Estimates for ideal, clean interfaces

rock salt-structured TiN(001)/Zn(0001) interface by estimated r2SCAN+rVV10 (remark: this method has passed no lab check, and failed one on pairs that react) → ideal work of separation 1.12 J m⁻²